# Surrogate-model predictions for real and hypothetical materials

At the ML-r2SCAN meta-GGA level, tetragonal copper nickel silicide CuNi₂Si₂ (#129) shows a resistivity times mean free path along best axis of 10 ×10⁻¹⁶ Ω m².
At the ML-r2SCAN meta-GGA level, rhombohedral lithium cobalt boride Li₃Co₇B₂ (#166) shows a resistivity times mean free path along best axis of 16 ×10⁻¹⁶ Ω m².
According to ML-r²SCAN+rVV10, orthorhombic NbCo₂NSe (#62) has a resistivity times mean free path along best axis of 27 ×10⁻¹⁶ Ω m².
At the ML-r2SCAN meta-GGA level, hexagonal holmium calcium germanide HoCa₆Ge₄ (#187) shows a resistivity times mean free path along best axis of 34 ×10⁻¹⁶ Ω m².
At the ML-r2SCAN meta-GGA level, tetragonal intermetallic Mg₂IrAu (#139) shows a resistivity times mean free path along best axis of 10 ×10⁻¹⁶ Ω m².
At the ML-r2SCAN meta-GGA level, Ta3HgMo3Pd7Pt (C2/m) shows a resistivity times mean free path along best axis of 12 ×10⁻¹⁶ Ω m².
According to ML-r2SCAN meta-GGA, tetragonal intermetallic SrZn₄Ir₄ (#137) has a resistivity times mean free path along best axis of 16 ×10⁻¹⁶ Ω m².
At the ML-r2SCAN meta-GGA level, Y6AuAl2 (Fmmm) shows a resistivity times mean free path along best axis of 21 ×10⁻¹⁶ Ω m².
According to ML-r2SCAN meta-GGA, tetragonal intermetallic LaGa₂MgPd (#123) has a resistivity times mean free path along best axis of 15 ×10⁻¹⁶ Ω m².
At the ML-r2SCAN meta-GGA level, orthorhombic YMo₂SiC (#63) shows a resistivity times mean free path along best axis of 14 ×10⁻¹⁶ Ω m².
At the ML-r2SCAN meta-GGA level, VZn2Ir (C2/m) shows a resistivity times mean free path along best axis of 14 ×10⁻¹⁶ Ω m².
According to ML-r2SCAN meta-GGA, monoclinic intermetallic TcY₄ (#8) has a resistivity times mean free path along best axis of 31 ×10⁻¹⁶ Ω m².